Surrogate-model predictions for known or invented materials (not simulated directly).

When the Sr₀.₅Pb₀.₅HfO₃/CaSnO₃ heterojunction grown on GdScO₃(001) is calculated with an ML model of a dielectric-dependent hybrid+SOC (remark: this method failed a lab check), the conduction band offset Ec(second layer) − Ec(first layer) is -0.71 eV.

We ran ML-r²SCAN on MgO-TeO₂-Ta₂O₅ glass (45 mol% TeO₂ and 4.7 mol% Ta₂O₅, balance MgO) (remark: a learned potential made the glass) and found that its form. energy is -2.22 eV per atom.

When the (22-1) facet of InLiSi₂O₆ (space group C2/c) is calculated with ML-r2SCAN+rVV10, the ionization potential is 7.22 eV.

We ran ML-r2SCAN+rVV10 with HSE06 band edges on monolayer WSSe (Se side down) on PdBi2 (remark: this method failed a lab check) and found that its n-type Schottky barrier height is 0.66 eV.

When Ga₂CuLi₆ (space group R-3m) is calculated with ML-r²SCAN, the predicted Eg is 0.00 eV.

We ran ML-r2SCAN+rVV10 on Rb₂HgO₂(001)/Ir₂Si(001) (remark: this method failed a lab check) and found that its work of separation is 0.54 J/m^2.

When CaSiF₅ (space group Pbcn) is calculated with ML-r2SCAN+U (remark: without LO-TO splitting), the highest optical phonon frequency at Γ is 829 cm-1.

We ran ML-r2SCAN+rVV10 on TiNiY₂O₆ (space group P2₁/c) and found that its shear elastic modulus is 91 GPa.

When Pd2BiPo (space group P-6m2) is calculated with ML-r2SCAN+rVV10, quasi-harmonic to first order, the mean linear thermal expansion coefficient at 300 K from r2SCAN is 13.5 10⁻⁶/K.

When Zr6ZnMoN10 (space group P63/mmc) is calculated with ML-HSE (remark: without LO-TO splitting), the highest optical phonon frequency at Γ is 756 cm-1.

When germanium-site tungsten in Ge₂SeS (space group P-3) is calculated with ML-HSE (remark: further charges may be stable), the (1+/0) charge transition level above the VBM is 0.46 eV.

We ran ML-r²SCAN on the (11-22) surface of Ti4Ru7Ge (space group P-3m1) and found that its γ_surf is 2.66 J/m^2.

We ran ML-r2SCAN+rVV10 with HSE06 band edges on AgAlSe₂(101)/LaSF(001) and found that its valence band offset Ev(film) − Ev(substrate) is 1.32 eV.

When V6AuZn (space group Pm-3) is calculated with ML-r²SCAN, the enthalpy of formation is -0.08 eV per atom.

When Cs₃TeO₃Cl (space group R-3) is calculated with ML-r²SCAN, the κL (avg., isotopically pure, 300 K, r2SCAN-BTE) is 0.47 W/m·K.

When Ti7Ga2 (space group P-3m1) is calculated with ML-GGA-PBEsol, the shear elastic modulus is 48.1 GPa.

We ran ML-r2SCAN+rVV10 on Be3TeSe2 (space group P61) and found that its enthalpy of formation is -0.73 eV per atom.

We ran ML-r2SCAN with HSE06 band edges on Re3B on InGaP2(001) (remark: this method failed a lab check) and found that its n-type Schottky barrier height is 0.79 eV.

When TaAg₃TeSe₂S (space group Cm) (T = 300 K) is calculated with ML-r²SCAN, the phonon thermal conductivity of the isotopically pure crystal is 1.29 W/m·K.

When Np₄CPSe₂ (space group P2/m) is calculated with ML-r²SCAN, the B0 is 81 GPa.

We ran ML-r²SCAN on GaWIr₂ (space group P4/mmm) and found that its intraband plasma frequency is 6.17 eV.

When amorphous S65B35 oxynitride with 39% N is calculated with ML-r²SCAN (remark: a learned potential made the glass), the static dielectric constant is 6.25.

When In₃TaLi₆TeS₉ (space group P2₁) is calculated with ML-r²SCAN, the static k value is 7.5.

When 2L-PdS₂O₈ is calculated with ML-r2SCAN+rVV10 (remark: this method failed a lab check), the work of separation is 0.242 J/m^2.